At the ML-HSE06 level, K<sub>11</sub>O<sub>12</sub>Sb<sub>5</sub> in P1 shows a predicted band gap E<sub>g</sub> of 2.8 eV.

At the ML-HSE06 level, BeK<sub>2</sub>Li<sub>2</sub>P<sub>2</sub> in C2/m shows a predicted band gap E<sub>g</sub> of 2.4 eV.

According to ML-HSE06, Ag<sub>2</sub>F<sub>6</sub>LaNa in Pmmn has a predicted band gap E<sub>g</sub> of 3.9 eV.

According to ML-GW (G₀W₀@r2SCAN), CdGaSSb in R3m has a predicted band gap E<sub>g</sub> of 1.0 eV.